Rough figures, taken from calculations and perturbed at random

crystal	symmetry	case	method	remark	result
monoclinic hafnium oxide	P21/c	W–Si complex (W(Hf)–Si(Hf))	approximate HSE	-	(+/2+) CTL above the VBM 2.9 eV
alpha-alumina	-	Zr–N complex (Zr(Al)–N(O))	approximate HSE	N_O–Zr_Al(+4) may not be converged; the host may rearrange around N_O–Zr_Al(+4)	(2+/4+) CTL above the VBM 0.98 eV
beta-gallium oxide	C2/m	substitutional Mo on the Ga site (Mo(Ga))	approximate HSE	-	(0/+) CTL above the VBM 3.39 eV